The numbers that follow are not calculations or measurements: all are machine-learned estimates of what the specified method would give. Some random noise has been added.

Using estimated hybrid DFT (HSE06), we find that the stepwise interstitial binding energy for the Fe interstitial trapped by the vacancy-dopant cluster Se2V in diamond-cubic Ge (Fd-3m) (remark: all defects neutral) is 2.9 eV.
In this work, the relaxed adhesion energy (work per area to split the interface, minimized over which surface keeps the impurity) for TiN(001)/RuSi(110) (caesium chloride structure) with a sheet density of 1.0e15 P atoms per cm² between film and substrate (remark: not checked against measurements) at the estimated DFT (r2SCAN) level is about 0.8 J m⁻².
For reference, the estimated r2SCAN+rVV10 separation energy per unit area (after relaxation, impurity kept on the side that minimizes the energy) for the In(101)/ZrSi2(001) (C49 structure) boundary decorated with B impurities at 7.3e14 cm⁻² (remark: this method has passed no lab check, and failed one on pairs that react) is about 1.14 J m⁻².
In the case of an O vacancy adjacent to an Y-on-Mg substitution in rock-salt MgO, the complex binding energy for neutral defects (energy released on pairing) from estimated hybrid DFT (HSE06) is 0.7 eV.
We consider the defect in diamond-cubic Ge (Fd-3m) made by adding an interstitial Fe atom to the vacancy-centred Bi3V cluster, for which the estimated hybrid DFT (HSE06) neutral-interstitial binding energy is about 1.27 eV.
With exchange and correlation described by estimated hybrid DFT (HSE06), the defect-pair binding energy for the 1NN complex of a single Al adatom with Sr substituting for W in ML WS2 (remark: all defects neutral) is 2.52 eV.
If estimated hybrid DFT (HSE06) is used for the (Mg(Mo)–F(S)) defect complex in 2H-MoS2, the resulting binding energy (positive if they attract) (between neutral defects) is 2.2 eV.
In estimated hybrid DFT (HSE06), the pairing energy (neutral pair from neutral constituents, > 0 is attractive) associated with As on Hf's site next to interstitial Mo in monoclinic HfO2 (P21/c) is about 2.7 eV.
The short answer is that the estimated hybrid DFT (HSE06) binding energy of the complex for neutral defects (energy cost of separating the pair) for a pair made of Al-site Ru and the Co interstitial in alpha-alumina (R-3c) is 1.51 eV.
Estimated DFT (r2SCAN) predicts the best-site segregation energy for C occupying one Si site at the Si(100) face beneath a layer of YIr (remark: an idealized interface) to be -0.3 eV.
With exchange and correlation described by estimated DFT (r2SCAN), the solute segregation energy (energy with the dopant at its preferred interface site less that with it in the semiconductor) for interstitial Pd at the junction of Pt2Ga3 (relaxed from COD 7221119) and Si(111) (remark: an idealized interface) is -1.3 eV.
